| Formula | Symmetry | Functional | Estimated band gap Eg [eV] |
|---|---|---|---|
| Ta3BeB5 | R32 | ML-r²SCAN | 0.00 |
| ordered VTe0.5Se1.5 | P-6m2, hexagonal | ML-r²SCAN | 0.00 |